Al10 Mg1 O16 [P6₃mc, No. 186] / ML-r²SCAN / α_el: 24.4 Å³ per formula unit
Gd1 Ir1 O4 [Pnc2, No. 30] / ML-HSE / α_el: 12.1 Å³ per formula unit
As1 Mn1 O6 Y1 [P312, No. 149] / ML-r²SCAN / α_el: 13.3 Å³ per formula unit
Cd1 Co1 Mg7 Mn7 Te16 [P6₃, No. 173] / ML-HSE / α_el: 85 Å³ per formula unit
HfZrBr2N2 [Pmmn] / ML-r2SCAN and r2SCAN+rVV10 / α_el: 16.4 Å³ per formula unit
Ba1 O5 Si1 Sn1 [C2/c, No. 15] / ML-r²SCAN / α_el: 11.5 Å³ per formula unit
H1 Li2 O3 Y1 [C2/m, No. 12] / ML-r²SCAN / α_el: 7.3 Å³ per formula unit
Ca2 Cd1 S4 Sr1 [Cm, No. 8] / ML-HSE / α_el: 25.9 Å³ per formula unit
O4 Sr1 Ta2 [Pbcm, No. 57] / ML-HSE / α_el: 14.7 Å³ per formula unit
Cr1 Cu2 O7 V1 [Cm, No. 8] / ML-HSE / α_el: 19.0 Å³ per formula unit
As6 Fe1 O24 Sb3 [R3, No. 146] / ML-r2SCAN+U and HSE06 / α_el: 45.6 Å³ per formula unit
Ca4 I4 O8 Si2 Sn1 Sr1 [P1, No. 1] / ML-HSE / α_el: 41.2 Å³ per formula unit